* Fe74B13Nb13 metallic glass: ML-r2SCAN meta-GGA (remark: a learned potential made the glass) ΔE_f 0.08 eV per atom
* Pd6Al2P in P-62m, No. 189: ML-r2SCAN meta-GGA predicted energy band gap 0.00 eV
* Pt(001)/SrMoO3(110) interface: ML-r2SCAN+rVV10 (remark: this method failed a lab check) interface separation energy 2.32 J m-2
* Fd-3m YPt2(110) on F-43m AlP(111)B, fit 3: ML-r2SCAN+rVV10 (remark: this method failed a lab check) work of separation per unit area 2.69 J m-2
* WO(I2O7) in C2/m, at 300 K: ML-r2SCAN+rVV10 isotopically pure lattice thermal conductivity 2.47 W/(m K)
* Sr0.5Ca0.5Zr0.75Hf0.25O3/PbTiO3 heterostructure (substrate: LaAl0.75Ga0.25O3(001)): an ML model of a dielectric-dependent hybrid + spin-orbit coupling (remark: this method failed a lab check) ΔE_v (first layer relative to the second layer) -1.63 eV
* amorphous 62.6In2O3-16.3ZnO-14.6SiO2-6.5HfO2 (mol%): ML-r2SCAN meta-GGA (remark: a learned potential made the glass) DC dielectric constant 15.2
* C in P6_3/mmc, No. 194, dilute Cu solute: ML-r2SCAN+rVV10 heat of solution with respect to the pure elemental solute 6.87 eV